Machine-learning estimates, not calculations

Fe migration by the vacancy mechanism in SiC (P63mc) (4H, on Si's site, paired with a vacancy of Si, charge +1) was studied in ML-predicted r2SCAN, where its migration energy equals 5.02 eV.